# Surrogate-model predictions for possibly hypothetical materials (not first-principles results)

Q: What does ML-r2SCAN with HSE06 band edges give for tin on the selenium site in Ga₂SnSb₃H₃Se₇ in P1̄, #2 (in the growth that favours it most) (remark: further charges may be stable)?
A: The defect formation enthalpy with the Fermi energy at midgap is 1.94 eV.

Task: estimate the ML-r2SCAN+rVV10 with HSE06 band edges result for Pm-3m VTc(110) on Fm-3m PbS(100) (remark: this method failed a lab check).
Answer: n-type SBH -0.06 eV